Surrogate-model predictions

Compound	Space group	System	Theory	Remark	Result
baddeleyite-type HfO2	-	Si–B defect pair (Si_Hf–B_Hf)	estimated hybrid DFT (HSE06)	-	binding energy of the complex for (B_Hf-Si_Hf)⁻³ from B_Hf⁻¹ + Si_Hf⁻² (energy released on pairing) 0.52 eV
tetragonal GeO2	-	vacancy–Ta defect pair (V_O–Ta_Ge)	ML-predicted hybrid DFT (HSE06)	shallow levels aren't counted	(+3/+1) charge transition level above the VBM 2.18 eV
ordered ferroelectric Hf0.5Zr0.5O2	-	diffusion of interstitial Te, q=-2	estimated DFT (r2SCAN)	-	migration barrier 1.25 eV
α-quartz SiO2	P3221	N on O's site next to interstitial C	ML-hybrid DFT (HSE06)	-	binding energy of the complex for (N_O-C_i)⁺² from N_O⁰ + C_i⁺² (energy released on pairing) 2.68 eV
2H-AlN	-	Fe–Sn defect pair (Fe_i–Sn_Al)	surrogate hybrid DFT (HSE06)	-	binding energy of the complex for EF at midgap (energy released on pairing) -0.39 eV
wurtzite GaN	P6_3mc	Ti–S defect pair (Ti_Ga–S_N)	ML-hybrid DFT (HSE06)	-	binding energy of the complex for EF at the VBM (energy released on pairing) -0.55 eV
TiO2	I41/amd	I migration by the interstitial mechanism, anatase, charge +1	ML-estimated DFT (r2SCAN)	-	migration barrier 1.08 eV
A-La2O3	-	Sc–Mg defect pair (Sc_La–Mg_La)	surrogate hybrid DFT (HSE06)	-	binding energy of the complex for neutral pair from neutral constituents (energy released on pairing) 0.24 eV
2H-MoS2	P6_3/mmc	Fe–La defect pair (Fe_i–La_Mo)	estimated hybrid DFT (HSE06)	-	binding energy of the complex for (La_Mo-Fe_i)⁰ from La_Mo⁻¹ + Fe_i⁺¹ (energy released on pairing) 0.59 eV
InGaZnO4	P2/m	La on Ga's site next to Li on Ga's site, an ordered alloy	ML-hybrid DFT (HSE06)	-	binding energy of the complex for (La_Ga-Li_Ga)⁺¹ from La_Ga⁰ + Li_Ga⁺¹ (energy released on pairing) 1.06 eV
HfSiO4	I41/amd	Te on O's site next to W on Hf's site	surrogate hybrid DFT (HSE06)	shallow levels aren't counted	(-1/-2) charge transition level above the VBM 5.95 eV
Si	Fd-3m	Ru migration by the interstitial mechanism, diamond-cubic, charge +1	ML-predicted hybrid DFT (HSE06)	-	migration barrier 0.92 eV
bixbyite In2O3	-	diffusion of the Ag_In-V_In complex, q=-5	ML-DFT (r2SCAN)	-	migration barrier 2.03 eV
GaP	F-43m	Re migration by the interstitial mechanism, zinc-blende, charge +1	estimated DFT (r2SCAN)	-	migration barrier 1.34 eV
tetragonal SrTiO3	I4/mcm	interstitial N next to interstitial O	ML-predicted hybrid DFT (HSE06)	-	binding energy of the complex for EF at midgap (energy released on pairing) 0.29 eV
BAs	F-43m	N migration by the interstitial mechanism, zinc-blende, charge -3	surrogate DFT (r2SCAN)	-	migration barrier 1.9 eV